{"compound": "Ti2O3 (11-20) on a Cu (110) substrate, coincidence cell 2", "method": "ML-r2SCAN+rVV10", "remark": "this method failed a lab check", "work of separation per unit area [J/m2]": 1.5}
{"compound": "monoclinic Sr14Zn6Ni4Pd", "space_group": "No. 8", "method": "ML-r2SCAN meta-GGA", "B_0 [GPa]": 23}
{"compound": "Mg4Pt2In3", "space_group": "C2/m", "method": "ML-r2SCAN meta-GGA", "estimated band gap E_g [eV]": 0.0}
{"compound": "tetragonal Ba5Nd8Mn4O21", "space_group": "No. 87", "method": "ML-r2SCAN+U", "hole effective mass m_p* [mₑ]": 25}
{"compound": "RuAl (110) coating on rock salt-type BaO (001)", "method": "ML-r2SCAN+rVV10 with HSE06 band edges", "Schottky barrier Φ_n [eV]": 1.2}
{"compound": "BaSnO3 (100) on a CuGaS2 (101) substrate", "method": "ML-r2SCAN+rVV10", "remark": "this method failed a lab check", "work of separation per unit area [J/m2]": 1.0}
{"compound": "monoclinic MnFe3F12(11-1)", "space_group": "No. 15", "system": "from the bulk band edges", "method": "ML-HSE06 hybrid DFT", "valence band maximum below the vacuum level [eV]": 10.2}
{"compound": "trigonal ScNb3Fe10N6", "space_group": "No. 164", "method": "ML-r2SCAN meta-GGA", "B_0 [GPa]": 203}